Compound	Symmetry	Case	Method	Result
TiTe2Se	Cmcm	-	ML-r²SCAN+rVV10	ρλ 30 ×10⁻¹⁶ Ω m²
TlCrO2	Cmcm	at 300 K	ML-r2SCAN	lattice thermal diffusivity α<sub>L</sub> 4 mm²/s
O<sub>5</sub>Sr<sub>2</sub>Y<sub>2</sub>	P4/mmm	-	ML-r2SCAN	valence-band separation E<sub>v1</sub> − E<sub>v2</sub> 0.11 eV
Ag<sub>2</sub>GeSTe<sub>2</sub>	Cmc2<sub>1</sub>	-	ML-HSE06	reflectivity below the band gap 0.26
C<sub>5</sub>H<sub>11</sub>NO	P2<sub>1</sub>/c	-	ML-r²SCAN + SOC	VB spin splitting 0.0 meV
Pnma LaAsTe(001) on R-3m SrNiF6(11-20)	-	-	ML-r²SCAN+rVV10	dipole potential step across the interface -3.5 eV
FeO<sub>24</sub>P<sub>6</sub>Ru<sub>2</sub>V<sub>3</sub>	P1	-	ML-r²SCAN+U	sound velocity v<sub>T</sub> (shear mode) 3.8 km/s
CoMn<sub>3</sub>ThV<sub>9</sub>	C2/m	-	ML-r2SCAN	F<sub>vib</sub>(100 K) 35 meV/atom
InRh<sub>4</sub>Zr<sub>3</sub>	Pmma	-	ML-r2SCAN	ν 0.41
AlN<sub>2</sub>Zr<sub>4</sub>	P6/mmm	-	ML-r2SCAN	elastic stiffness constant C<sub>33</sub> 281 GPa
Ge<sub>2</sub>N<sub>3</sub>Na	Cmc2<sub>1</sub>	at 300 K	ML-r2SCAN	κ<sub>ph</sub> with boundary scattering for 100 nm grains 13 W/(m K)
Sr3CaLa8Te12	Immm	-	ML-r²SCAN+rVV10	absorption cross section per particle volume (C<sub>abs</sub>/V) for a small sphere immersed in water, 700 to 1350 nm 28 μm²/μm³